Estimated by a model fitted to DFT

| Crystal | System | Theory | Result |
|---|---|---|---|
| monoclinic HfO2 | interstitial H next to interstitial Li | ML-predicted HSE06 | fixed-charge binding energy for H_i(-1) + Li_i(-1) → H_i–Li_i(-2) 0.06 eV |
| 3C-SiC | interstitial Cl atom directly beside an extra Cu atom between lattice sites | estimated HSE06 | binding energy associated with Cl_i(+1) + Cu_i(+1) → Cl_i–Cu_i(+2) 0.04 eV |